# A fitted model's guesses for real and hypothetical materials

ML-r2SCAN predicts that Rb3Y(AlO3)2 in Pnnm has a static εr of 11.1.
an ML model of a dielectric-dependent hybrid with spin–orbit coupling predicts that the junction between KNbO3 and PbTi0.25Hf0.75O3, (001) orientation, at the in-plane lattice constant of Ca0.5Pb0.5Zr0.5Hf0.5O3 (remark: this method failed a lab check) has a conduction band offset (PbHf0.75Ti0.25O3 relative to KNbO3) of 1.10 eV.